Estimates, from a fitted model

For each compound: ML-estimated coefficient of thermal expansion [ppm/K]; ML-estimated atomic volume [Å³]; ML-estimated hardness [gigapascals]; ML-estimated Debye temperature [K]
RuN2 is 4.8 8.6 29.3 709
TeSn₄ is 18.4 29 0.99 165
Hf₁.₆Ti₀.₄O₄ is 7.0 11.3 10.4 471
Sr₀.₈Pt₀.₂ is 22.8 45 0.70 143
TmNbV6Zn3O22 is 6.1 13.1 5.9 393
Si₂InBr₁₁ is 30.1 34 0.83 119
PrLu₄Bi₂ClO₁₀ is 9.9 15.3 5.8 296
Ca₂NiAu₃F₁₅ is 22.8 14.8 2.33 210
Nd₃Si₀.₂₅Ge₀.₇₅B₂ is 9.7 21 6.1 297
Na₀.₉₈Fe₀.₈Co₀.₂O₂ is 10.9 11.6 4.45 462
SrCeP₂ is 12.0 26 4.34 289
V₅P₃ is 10.2 12.9 10.4 559
Ba10Lu2B6P2O27 is 12.7 14.6 5.7 351
In₄Ge₃O₁₂ is 5.7 12.4 8.0 424
La₀.₃₇₅Li₀.₃₇₅Sr₀.₂Ca₀.₀₅TiO₃ is 11.2 11.3 8.1 574
CuCd₂InS₄ is 6.9 23 1.99 241
Ag0.94Pd0.06 is 18.4 16.9 1.67 234
H₂As₄Te₄O is 22.6 24 1.29 163
Hg₀.₉₉Sr₀.₀₁S is 20.5 24 0.90 142
TmN₀.₃P₀.₇O₄ (I4₁/amd, no. 141) is 7.7 11.7 5.4 452
YSi₁.₅₀₃Pb₀.₁₆₇ (P6/mmm, no. 191) is 13.1 19.9 5.4 366
K2Te2O7 is 16.5 15.1 3.42 367
Pnma TiNi2O4 is 10.4 10.3 8.4 573
AlClO₄ is 30.5 13.6 2.85 396
Cu₂.₄₁V₀.₅₉O₄ is 8.3 11.6 5.4 386
NdZnB₄.₉₉Bi₀.₀₁O₁₀ is 7.0 9.3 12.7 654
MgAg₀.₈₅₅S₀.₀₉₅Sb is 18.6 23 1.86 225
Gd₇YTe₁₂ is 14.0 31 1.81 197
Mg₂Na₂O₆Te is 16.3 11.5 3.56 524
Mn3Zn9In2O15 is 6.9 12.1 5.8 412
AlBiS₃ (R-3c, no. 167) is 11.7 23 1.98 237
CaCu₃Ti₃.₆₇Fe₀.₃₃O₁₂ (Im-3, no. 204) is 9.3 10.1 10.5 626